compound & functional & remark & effective work function of the metal on the dielectric [eV] \\
\hline
crystalline NiNbN2 electrode on Al2O3, interfacial oxygen 4.5 nm⁻² & ML-DFT-r2SCAN & a learned potential made the glass; this method failed a lab check & 5.33 \\
crystalline Zr3Co electrode on HfO2 & ML-DFT-r2SCAN & a learned potential made the glass; this method failed a lab check & 3.55 \\
Ru3Mg electrode on ZrO2 & ML-DFT-r2SCAN & a learned potential made the glass; this method failed a lab check & 3.79 \\
crystalline NbZr on amorphous Al2O3 with 7 O/nm² between them & ML-DFT-r2SCAN & a learned potential made the glass; this method failed a lab check & 3.56 \\
largely disordered Ru3Y electrode on HfO2, interfacial oxygen 4.5 nm⁻² & ML-DFT-r2SCAN & a learned potential made the glass; this method failed a lab check & 4.14 \\
Ru3Sb electrode on SiO2 & ML-DFT-r2SCAN & a learned potential made the glass; this method failed a lab check & 4.46 \\
Rh3Au electrode on Al2O3, interfacial oxygen 2 nm⁻² & ML-DFT-r2SCAN & a learned potential made the glass; this method failed a lab check & 5.42 \\
PtSi electrode on HfO2, interfacial oxygen 7 nm⁻² & ML-DFT-r2SCAN & a learned potential made the glass; this method failed a lab check & 4.51 \\
PtNb electrode on HfO2 & ML-DFT-r2SCAN & a learned potential made the glass; this method failed a lab check & 4.05 \\
Be3Co electrode on SiO2 & ML-DFT-r2SCAN & a learned potential made the glass; this method failed a lab check & 3.83 \\
Mo3Ni on amorphous HfSiO4 & ML-DFT-r2SCAN & a learned potential made the glass; this method failed a lab check & 4.24 \\
Ca3Ta electrode on HfO2 & ML-DFT-r2SCAN & a learned potential made the glass; this method failed a lab check & 3.24 \\
TcPt electrode on HfSiO4 & ML-DFT-r2SCAN & a learned potential made the glass; this method failed a lab check & 4.93 \\
AlCr on amorphous Al2O3 with 7 O/nm² between them & ML-DFT-r2SCAN & a learned potential made the glass; this method failed a lab check & 3.94 \\
crystalline Hf3Pd electrode on ZrO2, interfacial oxygen 7 nm⁻² & ML-DFT-r2SCAN & a learned potential made the glass; this method failed a lab check & 3.52 \\
RuSc electrode on ZrO2, interfacial oxygen 7 nm⁻² & ML-DFT-r2SCAN & a learned potential made the glass; this method failed a lab check & 3.73 \\
crystalline WMo electrode on ZrO2 & ML-DFT-r2SCAN & a learned potential made the glass; this method failed a lab check & 3.98 \\
Pt3Ca electrode on HfSiO4 & ML-DFT-r2SCAN & a learned potential made the glass; this method failed a lab check & 4.08 \\
Sr3Pd electrode on ZrO2 & ML-DFT-r2SCAN & a learned potential made the glass; this method failed a lab check & 3.53 \\
crystalline TaN electrode on SiO2 & ML-DFT-r2SCAN & a learned potential made the glass; this method failed a lab check & 4.78 \\
largely disordered Lu3W electrode on HfSiO4, interfacial oxygen 4.5 nm⁻² & ML-DFT-r2SCAN & a learned potential made the glass; this method failed a lab check & 3.67 \\
largely disordered Pb3Ti on amorphous ZrO2 with 2 O/nm² between them & ML-DFT-r2SCAN & a learned potential made the glass; this method failed a lab check & 3.88 \\
AlCu electrode on Al2O3, interfacial oxygen 7 nm⁻² & ML-DFT-r2SCAN & a learned potential made the glass; this method failed a lab check & 4.10 \\
AuCa electrode on SiO2 & ML-DFT-r2SCAN & a learned potential made the glass; this method failed a lab check & 3.07 \\